Zn6Co4Sn3O13 (P1, no. 1) by ML-r2SCAN meta-GGA => shear elastic modulus 31 GPa
Mo5GeC2 (Cm, no. 8), neutral missing Ge atom, Ge-rich by ML-r2SCAN meta-GGA => E_form 1.3 eV
MgSiP2 (I-42d, no. 122), (110) surface plane, from the bulk band edges by ML-r2SCAN meta-GGA => E_vac − E_VBM 5.6 eV
interface between Ga0.6Y0.4O0.91N0.39 and gallium antimonide by ML-r2SCAN with hybrid band edges (remark: a learned potential made the glass; this method failed a lab check) => conduction band offset (Ga0.6Y0.4O0.91N0.39 relative to GaSb) 1.0 eV
MgSc4Ga4SnO14 (P1, no. 1) by ML-HSE06 hybrid DFT => high-frequency dielectric constant 4.1
Ra2BiI (R-3m, no. 166) by ML-r2SCAN+rVV10 => estimated Eg 1.2 eV
In4AsP2N (Cmcm, no. 63) by ML-r2SCAN+rVV10 => average electron effective mass 0.08 mₑ
amorphous Ge42Se36Sb22 by ML-r2SCAN with HSE06's shift (remark: a learned potential made the glass; this method failed a lab check) => estimated Eg (Tauc) 0.5 eV